Surrogate-model predictions

ML-r2SCAN+rVV10 run on Si(110)/CaPtF6(01-12) interface finished: work of separation per unit area = 2.3 J m-2
ML-r2SCAN+rVV10 run on CuPd(110)/Nb2C(01−12) interface (remark: this method has passed no lab check, and failed one on pairs that react) finished: interface separation energy = 3.8 J m-2
ML-r2SCAN+rVV10 run on Pd7Se4(010)/ZrTe(10-11) interface finished: work of separation per unit area = 2.9 J m-2
ML-r2SCAN+rVV10 run on ScGe(010)/PdCu3(100) interface finished: work of separation per unit area = 2.8 J m-2
ML-r2SCAN+rVV10 run on Ti2AlC(0001)/SrCO3(001) interface (remark: this method failed a lab check: work of separation) finished: work of separation per unit area = 1 J m-2
ML-r2SCAN+rVV10 run on ThIr5(10-10)/Pd2Si(10-10) interface finished: work of separation per unit area = 3.8 J m-2
ML-r2SCAN+rVV10 run on PtCoO2(01-12)/Na(100) interface finished: work of separation per unit area = 1.4 J m-2
ML-r2SCAN+rVV10 run on Cu3Au(100)/Bi2TeO6(010) interface (remark: this method failed a lab check: work of separation) finished: work of separation per unit area = 2 J m-2
ML-r2SCAN+rVV10 run on PrPt2(110)/OsAl2(101) interface (remark: this method failed a lab check: work of separation) finished: work of separation per unit area = 3.5 J m-2
ML-r2SCAN+rVV10 run on Nb2C(201)/Ni2B(101) interface finished: work of separation per unit area = 4.5 J m-2
ML-r2SCAN+rVV10 run on IrGe(001)/tetragonal ZrO2(100) interface (remark: this method failed a lab check: work of separation) finished: work of separation per unit area = 1.2 J m-2
ML-r2SCAN+rVV10 run on Ca(111)/ZrSi(111) interface (remark: this method has passed no lab check, and failed one on pairs that react) finished: interface separation energy = 1.8 J m-2
ML-r2SCAN+rVV10 run on Ti8C5(01-12)/CaGa2As2(11-20) interface (remark: this method failed a lab check: work of separation) finished: work of separation per unit area = 2.2 J m-2
ML-r2SCAN+rVV10 run on RuO2(110)/CuScS2(11-20) interface (remark: this method failed a lab check: work of separation) finished: work of separation per unit area = 1.9 J m-2
ML-r2SCAN+rVV10 run on YIr2(100)/Na(100) interface finished: work of separation per unit area = 1.6 J m-2
ML-r2SCAN+rVV10 run on GaAs(110)/Ba3In2O6(001) interface finished: work of separation per unit area = 0.4 J m-2
ML-r2SCAN+rVV10 run on Fe(110)/MgBr2(0001) interface (remark: this method failed a lab check: work of separation) finished: work of separation per unit area = 0.2 J m-2
ML-r2SCAN+rVV10 run on PtGe(001)/ZrRu(100) interface finished: work of separation per unit area = 3.7 J m-2
ML-r2SCAN+rVV10 run on Pb(111)/LaGaO3(010) interface (remark: this method failed a lab check: a work of adhesion's change between two substrates) finished: interface separation energy = 1.2 J m-2
ML-r2SCAN+rVV10 run on Ni(001)/β-gallia-type Ga2O3(100) interface (remark: this method failed a lab check: a work of adhesion's change between two substrates) finished: interface separation energy = 1.2 J m-2
ML-r2SCAN+rVV10 run on Pb(100)/CuSe2(101) interface finished: work of separation per unit area = 0.7 J m-2
ML-r2SCAN+rVV10 run on bcc W(110)/CsICl2(10-11) interface (remark: this method failed a lab check: work of separation) finished: work of separation per unit area = 2 J m-2
ML-r2SCAN+rVV10 run on Ni(111) on WSi2(110) (molybdenum disilicide structure) (remark: this method has passed no lab check, and failed one on pairs that react) finished: interface separation energy = 4.5 J m-2
ML-r2SCAN+rVV10 run on Fd-3m Fe3O4(110) on P42/mnm Ti2N(111) finished: work of separation per unit area = 3.5 J m-2
ML-r2SCAN+rVV10 run on MnAs(10-10)/Hf5Te4(110) interface finished: work of separation per unit area = 1 J m-2
ML-r2SCAN+rVV10 run on Tm(10-10)/Ru(10-11) interface finished: work of separation per unit area = 4.4 J m-2
ML-r2SCAN+rVV10 run on SiGe(110)/P(010) interface finished: work of separation per unit area = 0.6 J m-2
ML-r2SCAN+rVV10 run on P6/mmm LaGa2(0001) on Cmcm ZrSi2(021) finished: work of separation per unit area = 2.5 J m-2
ML-r2SCAN+rVV10 run on AuZn(110)/WSi2(101) interface finished: work of separation per unit area = 2.3 J m-2
ML-r2SCAN+rVV10 run on AuSn4(010)/Sr2Nb5O9(001) interface finished: work of separation per unit area = 1 J m-2
ML-r2SCAN+rVV10 run on Ta2Se3(10-1)/PdTe(10-10) interface finished: work of separation per unit area = 0.5 J m-2
ML-r2SCAN+rVV10 run on TiGe2(010)/TaP(101) interface finished: work of separation per unit area = 2.6 J m-2